ML estimates for real and hypothetical materials (not first-principles results):

[ML-r2SCAN+rVV10] SrLa4PIrPdPt2 (11-1) surface [Cm, No. 8]: E_vac − E_F = 2.74 eV
[ML-DFT-r2SCAN] GaCuSn5IrPd6 [P-6m2]: bulk modulus B_0 = 134 GPa
[ML-r2SCAN with HSE06 band edges] double perovskite La2MgPtO6, F incorporated on the O sublattice (F(O)) (remark: further charges may be stable): (+/0) CTL above the VBM = 2.04 eV
[ML-DFT-r2SCAN] Lu3CuSiPo3O13 [P-43m, No. 215]: static dielectric constant ε_0 = 27.6
[ML-DFT-r2SCAN] BaSrScTaO6 (111) surface [F-43m, No. 216]: valence band maximum below the vacuum level = 3.83 eV
[ML-DFT-r2SCAN] TbPO4 [I41/amd], at 300 K: monoisotopic lattice thermal conductivity = 16.3 W/(m·K)
[ML-r2SCAN+rVV10] a-Ge50Pb5S45 (remark: a learned potential made the glass): Young's modulus = 37.7 GPa
[ML-r2SCAN+rVV10] strontium titanium nitride Sr3TiN [Pm-3m, No. 221]: predicted band gap E_g = 0.00 eV
[ML-DFT-r2SCAN] magnesium ruthenium selenide MgRu2Se5 [Cmc21, No. 36]: high-frequency dielectric constant = 14.8
[ML-r2SCAN+rVV10 with HSE06 band edges] TaP(001) (I41md)/SiC2N4(110) (Pn-3m) contact (remark: this method failed a lab check): n-type barrier height = 2.96 eV
[ML-DFT-HSE06] germanium(II) selenide (GeSe) [P3m1, No. 156]: predicted band gap E_g = 0.69 eV
[ML-DFT-r2SCAN] Nb2AgC [Cm]: E_form = -0.29 eV per atom
[ML-DFT-HSE06] BaZn(BO3)F [P-6, No. 174], N incorporated on the O sublattice (N(O)) (remark: further charges may be stable): (+/0) CTL above the VBM = 0.54 eV
[ML-DFT-r2SCAN] K2TiF8 [Pnma]: bulk modulus B_0 = 20.7 GPa
[ML-r2SCAN with hybrid band edges] a-ScPrO3/GaN gate stack (remark: a learned potential made the glass; this method failed a lab check; 4f levels left out): electron tunneling barrier = 1.61 eV
[ML-r2SCAN+rVV10] amorphous Sn51Ga35B14 oxide (remark: a learned potential made the glass): ΔE_f = -1.90 eV per atom
[ML-r2SCAN+rVV10] TiC(100)/monolayer SnSe contact: unrelaxed work of separation W_sep = 0.75 J/m2
[ML-DFT-HSE06] YTlB2S2O4 [P-1, No. 2], S vacancy (V(S)) (remark: further charges may be stable): (+/0) CTL above the VBM = 1.62 eV
[ML-DFT-r2SCAN] PdPtSe2 [Pmmm]: predicted band gap E_g = 0.00 eV
[ML-HSE06 with spin–orbit coupling] InAs0.4375P0.5625/CdSe on InSb(110) (remark: this method failed a lab check): valence band discontinuity ΔE_v (positive if higher in InAs0.4375P0.5625) = 0.62 eV
[ML-r2SCAN+rVV10] Ag4TiS4 [I-42m]: isotropic average of the lattice thermal conductivity tensor at 300 K without isotopic disorder (phonon Boltzmann equation, r2SCAN meta-GGA) = 0.45 W/(m·K)
[ML-DFT-r2SCAN] copper nickel fluoride CuNi3F8 [P21/m, No. 11]: bulk modulus B_0 = 101 GPa
[ML-DFT-r2SCAN] Nd4Y6Sc3Sn4Rh3O32 (001) surface [P21/c, No. 14], from the bulk band edges (remark: 4f levels left out): valence band maximum below the vacuum level = 4.51 eV
[ML-r2SCAN+rVV10] a-B0.51Al0.27Zn0.22OxNy (N/(N+O) = 0.23) (remark: a learned potential made the glass): ΔE_f = -2.14 eV per atom
[ML-DFT-r2SCAN] Ca2TiRh5Si2 [Pmmn]: E_form = -0.88 eV per atom
[ML-PBEsol+U] MgHfO4 [P2/c]: high-frequency dielectric constant = 4.23
[ML-r2SCAN+U] CsLiV3CrO10 [P-1, No. 2]: E_form = -2.42 eV per atom
[ML-DD-RSH-CAM] copper zinc silicon selenide (Cu2ZnSiSe4) [P-1, No. 2], Se vacancy (V(Se)) (remark: further charges may be stable): (0/-) CTL above the VBM = 1.70 eV
[ML-DFT-r2SCAN] Nb-Ir-Pt compound Nb2Ir2Pt [P4/mbm, No. 127]: E_form = -0.61 eV per atom
[ML-DFT-r2SCAN] TiN on a Si(001) substrate, with segregated C: specific interface energy γ_i = 1.89 J/m2
[ML-DFT-r2SCAN] elemental iron (Fe) [P63/mmc, No. 194], isolated P solute atom: E_sol relative to the pure solute element = -0.63 eV
[ML-r2SCAN with HSE06 band edges] holmium orthotantalate (HoTaO4) [I41/amd, No. 141], Ta self-interstitial (Ta(i)) (remark: further charges may be stable; 4f levels left out): (+/0) CTL above the VBM = 4.65 eV